Learned estimates of DFT results for real and hypothetical materials (not simulated directly):

When the K(110)–Ti-terminated Ti₂AlN(0001) interface is calculated with ML-r2SCAN+rVV10 (remark: this method failed a lab check), the work of separation is 1.17 J/m2.

When the La(111)–Ti₂N(111) interface is calculated with ML-r2SCAN+rVV10 (remark: this method failed a lab check), the work of separation is 2.18 J/m2.

When the Al₃Sc(111)–NiGe(011) interface is calculated with ML-r2SCAN+rVV10 (remark: this method failed a lab check), the work of separation is 2.26 J/m2.

We ran ML-r2SCAN+rVV10 on the Pd(111)–MgGa₂O₄(001) interface (remark: this method failed a lab check) and found that its work of separation is 1.09 J/m2.

When the NiAl(110)–MgTiO₃(10−14) interface is calculated with ML-r2SCAN+rVV10 (remark: this method failed a lab check), the work of separation is 0.97 J/m2.

We ran ML-r2SCAN+rVV10 on the Pd(111)–corundum-structured Al₂O₃(01−12) interface (remark: this method failed a lab check) and found that its work of separation is 1.39 J/m2.

We ran ML-r2SCAN+rVV10 on Ru(0001) on LaScO3(001) (orthorhombic perovskite structure) (remark: this method failed a lab check) and found that its work of separation is 1.72 J/m2.

We ran ML-r2SCAN+rVV10 on the Bi(0001)–baddeleyite-structured ZrO₂(001) interface (remark: this method failed a lab check) and found that its work of separation is 0.41 J/m2.

We ran ML-r2SCAN+rVV10 on the Al(111)–quartz-structured GeO₂(0001) interface (remark: this method failed a lab check) and found that its work of separation is 0.45 J/m2.

We ran ML-r2SCAN+rVV10 on the Ag(111)–YSi(010) interface (remark: this method failed a lab check) and found that its work of separation is 1.80 J/m2.

We ran ML-r2SCAN+rVV10 on In(101) on BaSO4(100) (baryte structure) (remark: this method failed a lab check) and found that its work of separation is 0.32 J/m2.

When the Ru(0001)–Ti-terminated Ti₅Si₃(10−11) interface is calculated with ML-r2SCAN+rVV10 (remark: this method failed a lab check), the work of separation is 4.70 J/m2.

When the Co(0001)–HfN(110) interface is calculated with ML-r2SCAN+rVV10 (remark: this method failed a lab check), the work of separation is 3.68 J/m2.

We ran ML-r2SCAN+rVV10 on the Y(0001)–WB(112) interface (remark: this method failed a lab check) and found that its work of separation is 3.62 J/m2.

When the Ir(111)–B-terminated NbB₂(0001) interface is calculated with ML-r2SCAN+rVV10 (remark: this method failed a lab check), the work of separation is 4.31 J/m2.

When the Be(0001)–BP(110) interface is calculated with ML-r2SCAN+rVV10 (remark: this method failed a lab check), the work of separation is 2.10 J/m2.

We ran ML-r2SCAN+rVV10 on Sn(100) on BaO(110) (rock salt structure) (remark: this method failed a lab check) and found that its work of separation is 1.12 J/m2.

When the V(110)–CdF₂(111) interface is calculated with ML-r2SCAN+rVV10 (remark: this method failed a lab check), the work of separation is 2.22 J/m2.

We ran ML-r2SCAN+rVV10 on the Sr(001)–PbWO₄(001) interface (remark: this method failed a lab check) and found that its work of separation is 1.46 J/m2.

When the Cd(0001)–corundum-structured Al₂O₃(11−20) interface is calculated with ML-r2SCAN+rVV10 (remark: this method failed a lab check), the work of separation is 0.55 J/m2.

We ran ML-r2SCAN+rVV10 on the Ir(111)–BaWO₄(001) interface (remark: this method failed a lab check) and found that its work of separation is 0.74 J/m2.

When the Au(111)–W₅Si₃(101) interface is calculated with ML-r2SCAN+rVV10 (remark: this method failed a lab check), the work of separation is 2.90 J/m2.

We ran ML-r2SCAN+rVV10 on Cu(111) on VN(110) (rock salt structure) (remark: this method failed a lab check) and found that its work of separation is 2.84 J/m2.

When the Cu(111)–YF₃(001) interface is calculated with ML-r2SCAN+rVV10 (remark: this method failed a lab check), the work of separation is 0.59 J/m2.

We ran ML-r2SCAN+rVV10 on the Rh(111)–RuB₂(110) interface (remark: this method failed a lab check) and found that its work of separation is 4.66 J/m2.

We ran ML-r2SCAN+rVV10 on CuAu(101) on Zr-ended Zr2SnC(0001) (211 MAX structure) (remark: this method failed a lab check) and found that its work of separation is 3.95 J/m2.

When the Pd(001)–N-terminated Ti₃AlN(001) interface is calculated with ML-r2SCAN+rVV10 (remark: this method failed a lab check), the work of separation is 4.28 J/m2.

We ran ML-r2SCAN+rVV10 on the Co(0001)–baddeleyite-structured HfO₂(−111) interface (remark: this method failed a lab check) and found that its work of separation is 1.39 J/m2.

When the Ru(0001)–MoSi₂(110) interface is calculated with ML-r2SCAN+rVV10 (remark: this method failed a lab check), the work of separation is 5.06 J/m2.

When the Tl(0001)–NbO(110) interface is calculated with ML-r2SCAN+rVV10 (remark: this method failed a lab check), the work of separation is 1.67 J/m2.

When the W(110)–WSi₂(101) interface is calculated with ML-r2SCAN+rVV10 (remark: this method failed a lab check), the work of separation is 4.64 J/m2.

When the W(110)–Sc₂Si₂O₇(110) interface is calculated with ML-r2SCAN+rVV10 (remark: this method failed a lab check), the work of separation is 1.36 J/m2.